# Learned estimates of DFT results for known or invented materials (not first-principles results)

ML-r²SCAN run on ScZnCuIr (#12) finished: bulk modulus = 145 GPa
ML-r2SCAN+rVV10 run on Y₉Ga₅S₂₁ (#173) finished: bulk modulus = 67 GPa